Estimates from a network trained on simulations for possibly hypothetical materials (not simulated directly).

According to ML-r2SCAN, Rb3Pr2AuS4 in R-3m has an E_coh of 4.3 eV/atom.
According to ML-r2SCAN, Nb4FeIr3Pt10 in C2/m has an E_coh of 6.6 eV/atom.
According to ML-r2SCAN, Y3RhGe3Sn2 in P-62m has an E_coh of 4.7 eV/atom.
At the ML-r2SCAN level, NbCoSiZn in F-43m shows an E_coh of 4.5 eV/atom.
At the ML-r2SCAN+rVV10 level, Sn2As in P-3m1 shows an E_coh of 3.3 eV/atom.
According to ML-r2SCAN, LaY2Co2 in C2/c has an E_coh of 4.3 eV/atom.
At the ML-r2SCAN level, Th2O in Imma shows an E_coh of 6.7 eV/atom.
At the ML-r2SCAN level, RbCoO2 in Pna21 shows an E_coh of 4.2 eV/atom.
At the ML-r2SCAN level, xonotlite (Ca6Si6O17(OH)2) in P-1 shows an E_coh of 6.1 eV/atom.
At the ML-r2SCAN level, Li8MgNi in R-3m shows an E_coh of 1.9 eV/atom.
At the ML-r2SCAN level, Sc6Pt2Zn in Immm shows an E_coh of 4.8 eV/atom.
At the ML-r2SCAN level, LuMg2BeTlF10 in R-3c shows an E_coh of 5.1 eV/atom.
At the ML-r2SCAN+rVV10 level, NaAl2NbN4 in P-3m1 shows an E_coh of 5.6 eV/atom.
At the ML-r2SCAN level, C9H13NO5 in P-1 shows an E_coh of 4.6 eV/atom.
At the ML-r2SCAN level, BaTeO2(SO4) in P1 shows an E_coh of 4.6 eV/atom.
According to ML-r2SCAN, Ti2MoAsN2 in Pmm2 has an E_coh of 5.8 eV/atom.
According to ML-r2SCAN+rVV10, La2Cl3F3 in R-3 has an E_coh of 5.6 eV/atom.
According to ML-r2SCAN, Sr3Au6Ge2Si in P4mm has an E_coh of 3.8 eV/atom.
According to ML-r2SCAN, Mg2Fe4Pd3Rh3 in P4/mmm has an E_coh of 4.5 eV/atom.
At the ML-r2SCAN level, SrPdSb2 in P4/nmm shows an E_coh of 3.5 eV/atom.
At the ML-r2SCAN+rVV10 level, ZrNbO3F3 in Pnma shows an E_coh of 6.5 eV/atom.
According to ML-r2SCAN, K2Na2Ca2NpSnF16 in I-4m2 has an E_coh of 4.8 eV/atom.
According to ML-r2SCAN, V2CSb2 in P-3m1 has an E_coh of 4.7 eV/atom.
At the ML-r2SCAN level, NbAgAu7F13 in R-3 shows an E_coh of 3.6 eV/atom.